Estimates, from a fitted model

Columns: ML-estimated energy gap [eV]; ML-estimated highest phonon frequency [cm⁻¹]; ML-estimated Debye temperature [kelvins]
LaAg₂KO₃: 2.79 556 240
H₂Sn₆O₁₃: 3.70 1535 470
CoTi2(SN)2: 0.69 640 460
La0.88Y0.12H3 (space group Fm-3m): 2.01 1564 400
SAs₀.₀₈Sb₀.₉₂: 1.28 319 210
Ga₀.₉Hg₀.₁Sb₀.₈₁Te₀.₁₉: 0.70 237 230
CoO2(SN)2: 2.76 1496 270
InCuSe₀.₁S₁.₉: 1.44 333 270
InCsO₂: 3.49 584 250
Li₀.₉Ag₀.₁HgPS₄: 2.73 577 220
Hf0.85Ni0.15Se2: 0.72 238 200
Sm₃NdSe₃O₄: 1.81 489 280
W₀.₈Ru₀.₂S₂ (space group P6₃/mmc, #194): 1.28 472 270
hafnium(IV) sulfate: 6.01 1295 440
Sr(InSe2)2: 2.38 235 200
Yb0.95Cu0.05Se: 1.38 150 230
Rb₁.₂Li₀.₈Gd₄Ag₄S₉: 2.20 339 230
Ge₀.₁₅Si₀.₈₅O₂: 7.46 1184 530
Cs₃As₀.₀₃Sb₀.₉₇N₃O₉F₃: 3.86 1481 180
Li₄NaC₃N₃O₄: 5.26 1917 470
Cu2CdGeTe1.53Se2.47: 1.06 256 220
Na4Mg(GeTe3)2: 1.64 277 170
RhCuGeSe₄: 0.63 276 230
Pb₄V₂Te₆O₂₁: 3.05 851 250